Estimates, from a fitted model

# ML-estimated smallest direct gap [electron volts]
Si0.9In0.1, 1.17
lanthanum molybdenum nitride LaMoN3, 1.91
barium cadmium selenide BaCdSe2, 2.36
Pnma SnS0.73Se0.27, 1.16
Ba0.5Ca0.5Ti0.995Mn0.005O3, 3.73
As4 Mn1 S7, 1.87
strontium selenide SrSe3, 1.65
Li2PdC2, 1.95
yttrium tungsten nitride YWN3, 2.52
Ag8Sn0.97Ge0.03Se6, 0.96
barium titanium nitride BaTiN2 (P4/nmm), 1.80
Sn0.86In0.14S, 1.34
potassium cerium telluride K9CeTe6, 1.96
Ga2Hg2S5, 2.23
calcium molybdenum nitride CaMoN2, 1.61
CuI6C10H26N2, 1.82
LiAsH9C2O, 5.55
Al0.006Ge0.9Si0.06Sn0.034, 0.80
Sn0.46In0.54S, 1.55
As1 Cu1 S2, 1.61
Cr2 K2 S3 Se1, 2.28
KDyZn0.8Cd0.2Se3, 2.89
Ag1 Ca3 Ga1 S2 Se3, 2.75
BiS0.3Se0.7I, 1.38